Machine-learning estimates:

Sr2ZnSi [Amm2], (013) surface | ML-RPBE | N adsorption energy (RPBE) -0.7 eV